Surrogate-model predictions

* monoclinic HfO2, Ti on Hf's site next to interstitial Co: ML-HSE06 complex binding energy for total charge 0 0.69 eV
* tetragonal rutile SnO2, Te_O substitutional defect in the first coordination shell of Sc substituting for Sn: surrogate HSE06 (remark: shallow levels aren't counted) transition level for +3/+1 relative to the VBM 1.2 eV